formula	method	remark	Schottky barrier Φ<sub>p</sub> [eV]
KAlF<sub>4</sub>(001) covered by Pd(111)	ML-r²SCAN+rVV10 with HSE06 band edges	this method failed a lab check	3.38
MoSe<sub>2</sub>(0001) covered by NiSi<sub>2</sub>(110)	ML-r²SCAN+rVV10 with HSE06 band edges	this method failed a lab check	0.72
Pm-3m TmIn3(111) on P63mc ZnO(0001)A	ML-r²SCAN+rVV10 with HSE06 band edges	this method failed a lab check; 4f levels left out	2.48
Er<sub>2</sub>O<sub>2</sub>Se(0001) covered by YH<sub>2</sub>(110)	ML-r²SCAN+rVV10 with HSE06 band edges	this method failed a lab check; 4f levels left out	2.48
P4/mmm MnPt(101) on Cmc21 K2Se3(110), fit 2	ML-r²SCAN+rVV10 with HSE06 band edges	this method failed a lab check	0.80
ScAlN<sub>2</sub>(110) [wurtzite (10-10)] covered by PtSn(10-10)	ML-r²SCAN+rVV10 with HSE06 band edges	this method failed a lab check	2.12
Si<sub>3</sub>Ge(112) [diamond structure (110)] covered by Sr(0001)	ML-r²SCAN+rVV10 with HSE06 band edges	this method failed a lab check	0.33
CaMg<sub>2</sub>As<sub>2</sub>(0001) covered by NiAl(110)	ML-r²SCAN+rVV10 with HSE06 band edges	this method failed a lab check	0.82
Cu<sub>2</sub>HgSiSe<sub>4</sub>(010) covered by TiSi<sub>2</sub>(010) [Fddd]	ML-r²SCAN+rVV10 with HSE06 band edges	this method failed a lab check	0.90
MgNb<sub>2</sub>O<sub>6</sub>(010) covered by Ag<sub>2</sub>F(10-10)	ML-r²SCAN+rVV10 with HSE06 band edges	this method failed a lab check	3.09
KH(100) covered by SrNb<sub>4</sub>O<sub>6</sub>(001)	ML-r²SCAN+rVV10 with HSE06 band edges	this method failed a lab check	3.45
hexagonal GaN(10-10) covered by ScRh<sub>3</sub>(100)	ML-r²SCAN+rVV10 with HSE06 band edges	this method failed a lab check	1.86
Mg<sub>2</sub>Si(111) covered by IrSi(010)	ML-r²SCAN+rVV10 with HSE06 band edges	this method failed a lab check	0.43
Pm-3m LaCd(110) on P-4m2 InGaAs2(001) [zincblende (100)]	ML-r²SCAN+rVV10 with HSE06 band edges	this method failed a lab check	0.58
ZnO(0001)B covered by RuB<sub>2</sub>(001), fit 2	ML-r²SCAN+rVV10 with HSE06 band edges	this method failed a lab check	2.41
cubic GeTe(100) covered by LaH<sub>2</sub>(110)	ML-r²SCAN+rVV10 with HSE06 band edges	this method failed a lab check	0.23